Values estimated by a neural network for possibly hypothetical materials

Crystal  Symmetry  System  Method  Remark  Result
Ga₂SbOCl₇  #82  -  ML-r²SCAN  without LO-TO splitting  highest zone-center phonon frequency 686 cm⁻¹
non-crystalline Ta₀.₇₃Y₀.₁₇Al₀.₁O₂.₂₃  -  -  ML-r²SCAN  a learned potential made the glass  static dielectric constant 17.2
KCu₂TeO₆  #15  neutral potassium vacancy, K-rich conditions  ML-r²SCAN  -  formation energy 4.96 eV
LiSn₂As₃  #9  -  ML-r²SCAN  without LO-TO splitting  highest zone-center phonon frequency 350 cm⁻¹
CaRu2B2  Fddd  (110) surface  ML-r²SCAN  -  work function 4.28 eV
UOBr  R-3m  -  ML-HSE06  -  predicted band gap 1.29 eV
V₂HgSiSe₄  #121  temperature: 300  ML-r²SCAN+rVV10  -  mean lattice thermal conductivity with one isotope of each element at 300 K by the Boltzmann equation in r2SCAN 1.81 W/(m K)
ScMgZrLu  #99  -  ML-r²SCAN  -  plasma frequency 2.70 eV
In0.8125Al0.1875P/MgS0.75Te0.25 on InP(110)  -  -  ML-HSE06 with spin–orbit coupling  this method failed a lab check  electron barrier from the first layer into the second 0.62 eV
Co₂O(PO₄)  #15  300 K  ML-r²SCAN+U  -  isotopically pure lattice thermal conductivity 6.3 W/(m K)
Ga₂Tl  #189  -  ML-PBEsol with spin–orbit coupling  -  resistivity at 300 K 23.6 μΩ cm
Mo (110)/monolayer MoTe₂  -  -  ML-r²SCAN+rVV10  -  unrelaxed work of separation 1.59 J/m²
GaAlO3  Pnma  O vacancy  ML-HSE06  further charges may be stable  transition level above valence band (+1/0) 3.68 eV
HfH₂ on top of CdTe (001)  -  -  ML-r²SCAN with HSE06 band edges  this method failed a lab check  electron barrier 0.22 eV
non-crystalline SiAlTaOxNy (Si:Al:Ta = 55:34:11, O:N = 90:10)  -  -  ML-r²SCAN  a learned potential made the glass  predicted gap with tail states 3.34 eV
InGe14As  Cc  -  ML-r²SCAN  -  formation energy 0.03 eV per atom
Be₁₉CuO₂₀  #131  -  ML-r²SCAN+U, with PBEsol+U's ε∞  -  static dielectric constant 7.5
Li3TaO4  C2/c  W on Ta's site  ML-DD-RSH-CAM  further charges may be stable  transition level above valence band (+1/0) 5.12 eV
WNi₄ on top of CdTe (110)  -  -  ML-r²SCAN with HSE06 band edges  this method failed a lab check  electron barrier 0.02 eV
non-crystalline Sb₀.₃₅C₀.₄₂H₀.₂₃ (2.109 g/cm3)  -  -  ML-r²SCAN+rVV10  a learned potential made the glass  formation energy 0.22 eV/atom
HfVGeB  #186  (101̄0) facet  ML-r²SCAN  -  work function 4.06 eV
HfZnCdS₄  #146  paired Hf-on-Cd and Cd-on-Hf antisites, charge: 0  ML-r²SCAN  -  energy to exchange two nearby atoms 1.38 eV
a-Mo₀.₅₃Zr₀.₃₆Nb₀.₁₁  -  -  ML-r²SCAN  a learned potential made the glass; the modulus is about 15% above a fully relaxed glass's  Young's modulus 99 GPa
InSb  #186  magnesium-for-indium substitution  an ML model of the study of a defect (r²SCAN, against HSE06's band edges)  further charges may be stable  defect's formation energy in mid-gap, under the growth that favours it 0.34 eV
La₅Si₃C  #139  -  ML-r²SCAN+rVV10  -  formation energy -0.56 eV per atom
Zr₃SiIr₇Au₄  #9  -  ML-r²SCAN  -  bulk modulus 231 GPa
CaAu₂O₄  #88  -  ML-r²SCAN  -  bulk modulus 119 GPa
Ho2MgSiS6  P21/c  -  ML-HSE06  without LO-TO splitting  highest zone-center phonon frequency 490 cm⁻¹
NbO on top of AlAs (001)  -  -  ML-r²SCAN  -  interface energy -0.80 J/m²
rhombohedral CdCl₂ (0001)/cubic ZnTe (110) junction  -  -  ML-r²SCAN+rVV10  this method failed a lab check  work of separation 0.16 J/m²
Fm-3m Al(100) on P4/nmm LaOF(001)  -  -  ML-r²SCAN+rVV10  this method failed a lab check  work of separation 0.88 J/m²
Cs₂S  #225  300 K  ML-r²SCAN+rVV10  -  isotopically pure lattice thermal conductivity 1.81 W/(m K)